Estimates for ideal, clean interfaces

formula; theory; remark; work of separation [J/m2]
cubic GaSb(110) grown on cubic SnTe(110); surrogate r²SCAN+rVV10; -; 0.8
cubic HfW2(100) grown on cubic HoAs(100); surrogate r²SCAN+rVV10; -; 2.6
orthorhombic BaB2Se6(001) grown on tetragonal AgGaS2(101); surrogate r²SCAN+rVV10; -; 0.3
I4/mcm Ni2B(101) on Pnma NiSi(011); surrogate r²SCAN+rVV10; -; 4.3
P-6m2 TaN(11-20) on Pca21 ZrO2(210); surrogate r²SCAN+rVV10; this method failed a lab check: work of separation; 2.3
cubic PtIn2(110) grown on cubic RbCaF3(100); surrogate r²SCAN+rVV10; this method failed a lab check: work of separation; 0.5
cubic ZrC(100) grown on orthorhombic La3TaO7(110); surrogate r²SCAN+rVV10; this method failed a lab check: work of separation; 1.2
P4/mbm YB4(001) on Pna21 MgSiN2(010); surrogate r²SCAN+rVV10; this method failed a lab check: work of separation; 2.7